Read every value below as a machine-learned estimate of what the stated method would give, not as a calculation or measurement. Some random noise has been added.

For the Mn–Pt complex (Mn_i–Pt_i) in Ge, the pair binding energy (neutral pair from neutral constituents, energy released on pairing) expected from estimated HSE06 is 1.0 eV.
System: the Mo_i-Nb_i associate in rhombohedral LaAlO3 (R-3c, no. 167); functional: estimated HSE06; binding energy for neutral defects (positive means attraction): 2.8 eV.
For Pt (001)/fluorite-structured SrF2 (111) with 8.7 atoms/nm² of F between film and substrate (remark: this method failed a lab check: a work of adhesion's change between two substrates), the relaxed work of adhesion expected from estimated r²SCAN+rVV10 is 0.7 J/m².
For the Co (0001)/molybdenum disilicide-structured WSi2 (001) boundary decorated with 13.0 atoms of Mn per square nanometre (remark: this method has passed no lab check, and failed one on pairs that react), estimated r²SCAN+rVV10 gives the relaxed separation energy per unit area as about 4.7 J/m².
The short answer is that the estimated HSE06 total binding energy (neutral cluster relative to all its separate neutral parts, positive if bound) for a vacant site bordered by two Al and one P in substitutional positions in diamond-cubic Ge (Fd-3m) is 2.46 eV.
For a system consisting of a single Be atom replacing Si placed at the WGe2-on-Si (111) interface (remark: an idealized interface), the estimated r²SCAN segregation energy (minimum dopant energy over interface sites minus its energy within the semiconductor) is -1.9 eV.
For a system consisting of Nb incorporated on the In sublattice adjacent to Cu at an interstitial site in zinc-blende InP (F-43m), the estimated HSE06 pairing energy (positive if bound) for neutral pair from neutral constituents is 0.9 eV.
